Estimates, from a fitted model

Columns: ML-estimated volume per atom [Å³]; ML-estimated highest phonon frequency [THz]; ML-estimated bulk modulus [GPa]
K5Pr4Ti4ClO16 is 15.50 23.6 87
Sr3CaNb2O9 is 13.88 24.7 124
InTaS4 is 21.7 11.9 42.9
HfSn3C3N2O9 is 16.10 53.9 47.2
Fe2C15Br2N8O is 18.55 74.5 18.0
Ba3MgO4 is 18.61 15.4 80
Li3P2H10CCl2O11 (P-1, triclinic) is 10.64 95.2 24.7
SiH18As2C6O2F4 is 10.32 90.7 9.8
Rb2NaGaF6 is 14.91 15.9 44.6
Rb0.768K0.032Fe1.6SeS is 24.2 11.6 24.4
La21Mn8Al7C12 is 22.5 16.0 70
SnPt2 is 17.88 5.83 176
La4InFe2Ge4 is 23.2 7.44 72
AgH9Cl2O12 is 10.22 97.1 21.7
CsK2Li3.92Rb0.08B7O14 (P-1, triclinic) is 12.03 46.4 39.9
RbSn3Cl9 is 28.7 8.76 18.3
Ce0.97La0.03ClO is 19.19 12.6 80
Sc2AlF9 is 14.58 19.5 75
Sb1.94Bi0.06BaS4 is 26.9 10.6 25.3
LiGd2Si2Ge4 is 19.44 11.8 73
MnCoSbO4F is 11.82 22.7 127
SmZr3 is 25.1 5.30 70
Tl3Pr14Bi6O36 is 16.01 18.8 103
CsNdSe2 is 34.0 5.05 36.4
Eu3As2Se8 is 26.2 7.66 41.6
Li12CuN2Cl4O2 is 12.57 23.7 44.4
CsGeH3 is 20.8 50.1 9.2
Zn3TeS3Cl is 22.9 11.4 46.0
Ti3Al2Co5 is 12.75 10.5 174
Ba0.8Sr0.2CoSO is 18.94 17.1 65
CeLiSe2 is 24.6 8.07 47.6
Ho2Be2GeO7 is 10.87 28.1 177